Estimated by a model fitted to DFT

- CaMg2N2(0001)/Sc2O2S(0001): ML-predicted r²SCAN+rVV10 work of interfacial separation 1.72 J m-2
- tetragonal MoO2(101)/Al(100): ML-predicted r²SCAN+rVV10 work of interfacial separation 2.3 J m-2
- SrMg(111)/Lu(0001): ML-predicted r²SCAN+rVV10 work of interfacial separation 1.81 J m-2
- Fm-3m TaC(100) on Fm-3m PtIn2(110): ML-predicted r²SCAN+rVV10 work of interfacial separation 1.52 J m-2
- Fm-3m Co2MnSi(111) on Cmcm Pd3Te2(110): ML-predicted r²SCAN+rVV10 work of interfacial separation 3.14 J m-2
- ScN(100)/RbBr(100): ML-predicted r²SCAN+rVV10 work of interfacial separation 0.28 J m-2
- P63/mmc V2AlC(0001) on P63/mmc LaSeF(0001): ML-predicted r²SCAN+rVV10 (remark: this method failed a lab check: work of separation) work of interfacial separation 1.27 J m-2
- Sc3InN(110)/CdSnAs2(101): ML-predicted r²SCAN+rVV10 (remark: this method failed a lab check: work of separation) work of interfacial separation 2.15 J m-2
- P21/c Mg3P2O8(011) on I41/amd HfSiO4(110): ML-predicted r²SCAN+rVV10 work of interfacial separation 1.08 J m-2
- Fm-3m KH(110) on Pnma SrY2O4(001): ML-predicted r²SCAN+rVV10 work of interfacial separation 0.69 J m-2
- RuSb2(110)/Cu3TaSe4(110): ML-predicted r²SCAN+rVV10 work of interfacial separation 0.79 J m-2
- Ni(100)/Ti3Se4(11-20): ML-predicted r²SCAN+rVV10 work of interfacial separation 2.1 J m-2